Surrogate-model predictions

* monoclinic zirconium oxide (P21/c), C substitutional on O adjacent to a Sn substitutional on Zr: surrogate HSE06 (remark: shallow levels aren't counted) ε(2-/4-) − E_v 5.12 eV
* molybdenite (molybdenum(IV) sulfide) (P63/mmc), Mg substitutional on Mo adjacent to a vacant S site: surrogate HSE06 (remark: shallow levels aren't counted) ε(-/2-) − E_v 0.93 eV
* zinc-blende indium(III) phosphide, Al substitutional on In adjacent to antisite In on the P sublattice: ML-predicted HSE06 (remark: shallow levels aren't counted) acceptor ionization energy (0/-) 0.98 eV
* 3C-silicon carbide, F interstitial adjacent to a K interstitial: ML-estimated HSE06 (remark: shallow levels aren't counted) ε(2+/0) − E_v 0.42 eV
* monoclinic hafnium dioxide, As substitutional on O adjacent to a Ta substitutional on Hf: surrogate HSE06 (remark: shallow levels aren't counted) ε(6+/4+) − E_v 1.43 eV
* β-silicon nitride, Sc substitutional on Si adjacent to a vacant N site: estimated HSE06 (remark: shallow levels aren't counted) ε(2-/3-) − E_v 5.72 eV
* boron nitride (F-43m), Al substitutional on B adjacent to an In substitutional on B: ML-estimated HSE06 (remark: shallow levels aren't counted) ε(+/0) − E_v 0.55 eV
* tetragonal strontium titanium oxide (I4/mcm), As substitutional on O adjacent to a Mg substitutional on Ti: ML-estimated HSE06 (remark: shallow levels aren't counted) ε(3+/+) − E_v 1.64 eV